{"formula": "orthorhombic GaMg3YN4", "sg": "Pca2_1", "xc": "ML-r2SCAN meta-GGA", "atomization energy per atom [eV atom⁻¹]": 4.50}